## ThZn₈La₇O₂₄ [R32, #155]
ML-r2SCAN results
cohesive energy of the solid: 5.42 eV per atom

## YPS [Pca2₁, #29]
ML-r²SCAN+rVV10 results
cohesive energy of the solid: 5.40 eV per atom

## MnSrSeO5 [Pnma]
ML-r2SCAN results
cohesive energy of the solid: 4.48 eV per atom

## Ga₈Mn₄Zr [I4/mmm, #139]
ML-r2SCAN results
cohesive energy of the solid: 3.42 eV per atom

## LaSc3AlN5 [C2/c]
ML-r2SCAN results
cohesive energy of the solid: 6.17 eV per atom

## Ga₇B₃ [P2₁/m, #11]
ML-r2SCAN results
cohesive energy of the solid: 3.80 eV per atom

## Ga₂Pd₄Ba [P4₂/mnm, #136]
ML-r2SCAN results
cohesive energy of the solid: 4.09 eV per atom

## Hg₃Sn₄AgGd₁₂ [Pm3̄m, #221]
ML-r2SCAN results
cohesive energy of the solid: 3.85 eV per atom

## Sr2Mg12Ga7 [P-6]
ML-r2SCAN results
cohesive energy of the solid: 2.33 eV per atom

## La2IrSi [Cm]
ML-r²SCAN+rVV10 results
cohesive energy of the solid: 6.00 eV per atom

## Sc2Ta3O4 [P21/c]
ML-r²SCAN+rVV10 results
cohesive energy of the solid: 7.45 eV per atom

## Ni₁₄Cu₇Ga₅Mn₇Sc₃ [P3̄, #147]
ML-r²SCAN+rVV10 results
cohesive energy of the solid: 4.47 eV per atom

## Ti3VMo [P21/m]
ML-r2SCAN results
cohesive energy of the solid: 4.92 eV per atom

## Al₅Sr₃ [Cmcm, #63]
ML-r2SCAN results
cohesive energy of the solid: 3.19 eV per atom

## Eu₂MgSi₃Hg₃S₁₂ [P3, #143]
ML-r²SCAN+rVV10 results
cohesive energy of the solid: 3.90 eV per atom

## Mg₃Hf₈Y₄Si₃ [Cm, #8]
ML-r2SCAN results
cohesive energy of the solid: 5.15 eV per atom